Machine-learning estimates for real and hypothetical materials (not simulated directly).

crystalline Zr3LaC4 on amorphous Al2O3 by ML-r2SCAN (remark: a learned potential made the glass) => unrelaxed work of adhesion 3.16 J/m2